Calculated results with some random noise added

* monoclinic HfO2, F at an O site next to a N interstitial: approximate HSE06 (remark: F_O–N_i can rearrange into a lower defect; N_i can rearrange into a lower defect) energy released by the reaction F_O(+1) + N_i(+3) → F_O–N_i(+4) -0.34 eV
* α-Al2O3 (R-3c), chlorine atom occupying an oxygen site paired with a V_O vacancy: approximate HSE06 transition level above valence band (+3/+2) 3.25 eV
* α-quartz SiO2, extra F atom between lattice sites with the Ge-on-Si substitution as its nearest neighbour: approximate HSE06 (remark: Ge_Si–F_i(+1) can rearrange into a lower defect; Ge_Si–F_i can rearrange into a lower defect; F_i(+1) can rearrange into a lower defect; F_i can rearrange into a lower defect) pair binding energy at total charge +1 -0.29 eV
* wurtzite GaN, Fe on Ga's site next to interstitial N: approximate HSE06 pair binding energy (Fe_Ga(0) + N_i(+1) → Fe_Ga–N_i(+1)) 0.8 eV
* 3C-SiC (F-43m), vacant Si site beside P replacing a Si atom: approximate HSE06 (remark: P_Si–v_Si(+1) can rearrange into a lower defect; P_Si–v_Si can rearrange into a lower defect; v_Si can rearrange into a lower defect) association energy for P_Si(+1) + v_Si(0) → P_Si–v_Si(+1) 0.23 eV
* wurtzite AlN (P63mc), Zr_Al-V_Al pair: approximate HSE06 (remark: at or just beyond a band edge in HSE06) E(-2/-3) − E_VBM 5.55 eV